1. nickel tin chloride (Ni2SnCl6) (space group P1, No. 1), (100) face: ML-r²SCAN+U+rVV10 ionisation energy 7.1 eV
2. film of KTaO3(110) on BaB2O4(11-20): ML-r²SCAN+rVV10 (remark: this method failed a lab check) work per unit area to separate the interface into two free surfaces 1.1 J m⁻²
3. CsMn2As3H6O9(-111) slab (space group P1, No. 1): ML-r2SCAN meta-GGA surface energy 0.2 J m⁻²
4. RbZn2(BO3)Cl2 (space group R32, No. 155), F on the O site, in the growth environment that most promotes this defect: ML-r²SCAN with HSE06 band edges (remark: further charges may be stable) defect formation enthalpy with the Fermi energy at midgap 0.9 eV
5. Sc0.9Al0.1O1.5/GaAs: ML-r²SCAN with hybrid band edges (remark: a learned potential made the glass; this method failed a lab check) conduction band offset (Sc0.9Al0.1O1.5 relative to GaAs) 2.0 eV
6. YSbO4 (space group C2/c, No. 15): ML-HSE06 hybrid DFT estimated band-gap energy 4.3 eV
7. intermetallic VRh4Zn2Sn (space group P4/mmm, No. 123): ML-r2SCAN meta-GGA bulk modulus K 204 GPa
8. sodium potassium plutonium bromide (NaKPuBr6) (space group P-31c, No. 163): ML-r²SCAN+rVV10 conduction-band effective mass 33 m_e
9. LiMo2O7 (space group Amm2): ML-r²SCAN+U bulk modulus K 41 GPa
10. hafnium aluminum nitride (Hf3AlN) (space group Pm-3m, No. 221): ML-r2SCAN meta-GGA bulk modulus K 164 GPa
11. C2/c LuNbO4(010) on Pnnm PtO2(100), fit 2: ML-r²SCAN+rVV10 (remark: this method failed a lab check) work per unit area to separate the interface into two free surfaces 1.7 J m⁻²
12. F3Mg2FeO6 (space group C2/c, No. 15): ML-r²SCAN+U shear modulus μ 50 GPa
13. crystalline Ti3ScN4/ZrO2 gate stack: ML-r2SCAN meta-GGA (remark: a learned potential made the glass; this method failed a lab check) effective work function (EWF) 3.6 eV
14. TmGeAl2(112) slab (space group I4/mmm, No. 139): an ML model of the study of adsorption in HSE06 (starting from r²SCAN+rVV10's structures) E_ad of H using HSE06 -0.3 eV
15. amorphous 70.1TiO2·24Al2O3·5.8La2O3: ML-r2SCAN meta-GGA (remark: a learned potential made the glass) dielectric constant κ (static) 20
16. LaGaO3/PbHfO3 on BaSn0.75Ge0.25O3(001): an ML model of a dielectric-dependent hybrid + spin-orbit coupling (remark: this method failed a lab check) conduction band offset (PbHfO3 relative to LaGaO3) -1.1 eV
17. amorphous As oxynitride with 20% N: ML-r2SCAN meta-GGA (remark: a learned potential made the glass) formation energy per atom -1.5 eV per atom
18. nickel palladium silicide (NiPd2Si3) (space group Pnma, No. 62): ML-r2SCAN meta-GGA bulk modulus K 167 GPa
19. lanthanum gallium telluride (LaGaTe2) (space group Pm, No. 6): ML-r2SCAN meta-GGA isotopically pure average lattice thermal conductivity at 300 K (r2SCAN, BTE) 2.8 W m⁻¹ K⁻¹
20. Fe21Sn2B6 (space group Fm-3m), neutral B vacancy, B-rich: ML-r2SCAN meta-GGA E_form 1.5 eV
21. indium oxide hydroxide(10-1) slab (space group P2_1/m, No. 11), from the bulk band edges: ML-HSE06 hybrid DFT ionisation energy 7.2 eV
22. NH4ZnF3(001) slab (space group P-4m2, No. 115), from the bulk band edges: ML-HSE06 hybrid DFT ionisation energy 8.5 eV
23. PtBa/ZrO2 gate stack: ML-r2SCAN meta-GGA (remark: a learned potential made the glass; this method failed a lab check) effective work function (EWF) 3.6 eV
24. Sr2Al2As2RuRh (space group P4/mmm): ML-r2SCAN meta-GGA bulk modulus K 72 GPa
25. amorphous Y0.47Si0.27La0.26O1.09N0.363: ML-HSE06 hybrid DFT (remark: a learned potential made the glass) estimated electronic band gap taking tail states into account 3.9 eV
26. intermetallic Cr2Rh3Pt3 (space group Pmmm, No. 47): ML-DFT (PBEsol) estimated band-gap energy 0.0 eV
27. amorphous As15S72Sb13: ML-r²SCAN+D3 (remark: a learned potential made the glass) formation energy per atom 0.0 eV per atom
28. film of NbO(100) on Cu2WS4(001), coincidence cell 2: ML-r²SCAN+rVV10 (remark: this method failed a lab check) work per unit area to separate the interface into two free surfaces 2.1 J m⁻²
29. intermetallic Zr4Zn2InBi6 (space group P-4m2, No. 115): ML-r2SCAN meta-GGA plasma energy ħω_p 3.4 eV
30. hafnium mononitride(10-10) slab (space group P6_3/mmc, No. 194): ML-r2SCAN meta-GGA surface energy 2.1 J m⁻²
31. KMo5Se2S8 (space group P1, No. 1): ML-HSE06 hybrid DFT estimated band-gap energy 0.7 eV
32. Mg23BaSb4As4N8 (space group P4/mmm, No. 123): ML-HSE06 with spin-orbit coupling where it matters, averaged at 300 K, over all directions average effective mass of holes with the HSE06 hybrid functional 0.4 m_e